Estimates, from a fitted model

For each compound: ML-estimated room-temperature thermal conductivity [W m⁻¹ K⁻¹]; ML-estimated atomic volume Ω [Å³]; ML-estimated heat of formation [eV/atom]; ML-estimated Debye characteristic temperature [K]; ML-estimated Young's modulus [GPa]
Ga0.995Pr0.005VO4: 3.5 12.12 -2.29 504 136
Ce1 Sn1 Te1: 3.7 29.9 -1.21 206 82
Ge2 Ru1: 6.1 15.29 -0.27 444 221
Li0.08Ag0.92Cl: 0.41 21.7 -0.73 149 19.2
Mn0.06Cd0.94As0.968: 1.7 24.0 -0.15 199 61
CsInNiF6: 1.8 16.39 -2.67 268 56
Cl1 Pd1: 5.7 20.4 -0.47 171 31.4
Na1 Se2 Y1: 3.1 25.4 -1.95 267 65
Gd2.8Pb0.2In5O12: 3.8 13.61 -2.59 403 166
Cu0.97Co0.03SeO4: 3.0 12.49 -0.83 333 71
Ca1 O8 P2 Zn2: 1.8 13.07 -2.64 408 73
ZnSnP0.1As1.9: 3.5 25.0 -0.24 286 84
Sc1.59Yb0.41Si2O7: 5.3 11.85 -3.52 626 207
Ce2NCl2.4I0.6: 1.3 25.6 -2.42 225 60
BaGdTiFeO6: 2.4 12.50 -3.09 449 191
Sb2Te2.73Se0.27: 1.0 31.6 -0.13 169 47.4
Li3Lu2CCl5: 1.5 19.24 -1.90 275 60
Fe1.95Mg0.05SiO4: 3.0 10.83 -2.22 514 137
NiO3: 15 9.94 -0.46 505 148
Ru1 Sb3: 4.7 23.6 -0.23 269 144
Ba0.71K0.29Fe2As2: 2.3 20.6 -0.56 278 88
Cu2 Mn1 Pd1 Se4: 2.2 21.3 -0.38 209 47.2
Ca2 Co1 Ge2 O7: 2.4 13.48 -2.40 366 69
Na3AlO3: 3.0 13.13 -2.39 498 80